{"compound": "silicon/Si₀.₆₈₇₅Ge₀.₂₁₈₇₅Sn₀.₀₉₃₇₅ heterojunction on Ge(110)", "method": "ML-HSE06 with spin–orbit coupling", "remark": "this method failed a lab check", "CBO (Si₀.₆₈₇₅Ge₀.₂₁₈₇₅Sn₀.₀₉₃₇₅ − Si) [eV]": 0.2}
{"compound": "In₀.₂₅Al₀.₇₅As₀.₀₆₂₅Sb₀.₉₃₇₅/In₀.₂₅Al₀.₇₅As₀.₁₂₅Sb₀.₈₇₅ heterojunction on AlSb(001)", "method": "ML-HSE06 with spin–orbit coupling", "remark": "this method failed a lab check", "CBO (In₀.₂₅Al₀.₇₅As₀.₁₂₅Sb₀.₈₇₅ − In₀.₂₅Al₀.₇₅As₀.₀₆₂₅Sb₀.₉₃₇₅) [eV]": 0.0}
{"compound": "In0.75Al0.25As/InSb on GaAs(001)", "method": "ML-HSE06 with spin–orbit coupling", "remark": "this method failed a lab check", "CBO (InSb − In₀.₇₅Al₀.₂₅As) [eV]": -0.1}
{"compound": "Al₀.₈₇₅In₀.₁₂₅P/aluminum arsenide heterojunction on AlP(110)", "method": "ML-HSE06 with spin–orbit coupling", "remark": "this method failed a lab check", "CBO (AlAs − In₀.₁₂₅Al₀.₈₇₅P) [eV]": 0.0}
{"compound": "Ga₀.₅In₀.₅Sb/In₀.₀₆₂₅Ga₀.₉₃₇₅As₀.₃₁₂₅Sb₀.₆₈₇₅ heterojunction on InAs(001)", "method": "ML-HSE06 with spin–orbit coupling", "remark": "this method failed a lab check", "CBO (In₀.₀₆₂₅Ga₀.₉₃₇₅As₀.₃₁₂₅Sb₀.₆₈₇₅ − In₀.₅Ga₀.₅Sb) [eV]": -0.2}
{"compound": "Al₀.₈₇₅In₀.₁₂₅P/Ga₀.₆₈₇₅In₀.₃₁₂₅As heterojunction on InP(110)", "method": "ML-HSE06 with spin–orbit coupling", "remark": "this method failed a lab check", "CBO (In₀.₃₁₂₅Ga₀.₆₈₇₅As − In₀.₁₂₅Al₀.₈₇₅P) [eV]": -0.4}
{"compound": "GaP₀.₆₂₅As₀.₃₇₅/aluminum arsenide heterojunction on InP(001)", "method": "ML-HSE06 with spin–orbit coupling", "remark": "this method failed a lab check", "CBO (AlAs − GaAs₀.₃₇₅P₀.₆₂₅) [eV]": 0.1}
{"compound": "In₀.₀₆₂₅Ga₀.₉₃₇₅P₀.₇₅Sb₀.₂₅/GaP₀.₁₈₇₅As₀.₈₁₂₅ heterojunction on GaAs(110)", "method": "ML-HSE06 with spin–orbit coupling", "remark": "this method failed a lab check", "CBO (GaAs₀.₈₁₂₅P₀.₁₈₇₅ − In₀.₀₆₂₅Ga₀.₉₃₇₅P₀.₇₅Sb₀.₂₅) [eV]": -0.2}
{"compound": "Al₀.₅₆₂₅Ga₀.₄₃₇₅As₀.₅Sb₀.₅/Ga₀.₁₈₇₅In₀.₈₁₂₅As heterojunction on GaP(001)", "method": "ML-HSE06 with spin–orbit coupling", "remark": "this method failed a lab check", "CBO (In₀.₈₁₂₅Ga₀.₁₈₇₅As − Al₀.₅₆₂₅Ga₀.₄₃₇₅As₀.₅Sb₀.₅) [eV]": -0.4}
{"compound": "Ga₀.₆₈₇₅Al₀.₃₁₂₅P/gallium arsenide heterojunction on GaP(001)", "method": "ML-HSE06 with spin–orbit coupling", "remark": "this method failed a lab check", "CBO (GaAs − Al₀.₃₁₂₅Ga₀.₆₈₇₅P) [eV]": 0.1}
{"compound": "MgS0.9375Te0.0625/GaAs on Si0.375Ge0.625(001)", "method": "ML-HSE06 with spin–orbit coupling", "remark": "this method failed a lab check", "CBO (GaAs − MgS₀.₉₃₇₅Te₀.₀₆₂₅) [eV]": -0.4}
{"compound": "Al0.9375Ga0.0625P/In0.5Ga0.5P on Al0.5625Ga0.4375As(001)", "method": "ML-HSE06 with spin–orbit coupling", "remark": "this method failed a lab check", "CBO (In₀.₅Ga₀.₅P − Al₀.₉₃₇₅Ga₀.₀₆₂₅P) [eV]": 0.4}
{"compound": "In0.0625Ga0.9375N/GaN on GaN(0001)", "method": "ML-HSE06 with spin–orbit coupling", "remark": "this method failed a lab check", "CBO (GaN − In₀.₀₆₂₅Ga₀.₉₃₇₅N) [eV]": 0.2}
{"compound": "Al0.625Ga0.375N/In0.1875Al0.8125N on AlN(0001)", "method": "ML-HSE06 with spin–orbit coupling", "remark": "this method failed a lab check", "CBO (In₀.₁₈₇₅Al₀.₈₁₂₅N − Al₀.₆₂₅Ga₀.₃₇₅N) [eV]": -0.6}
{"compound": "GaP₀.₁₂₅As₀.₈₇₅/Ge₀.₂₅Si₀.₇₅ heterojunction on Ge(001)", "method": "ML-HSE06 with spin–orbit coupling", "remark": "this method failed a lab check", "CBO (Si₀.₇₅Ge₀.₂₅ − GaAs₀.₈₇₅P₀.₁₂₅) [eV]": -0.6}
{"compound": "Ga₀.₈₇₅In₀.₁₂₅As/aluminum arsenide heterojunction on InAs(001)", "method": "ML-HSE06 with spin–orbit coupling", "remark": "this method failed a lab check", "CBO (AlAs − In₀.₁₂₅Ga₀.₈₇₅As) [eV]": 0.6}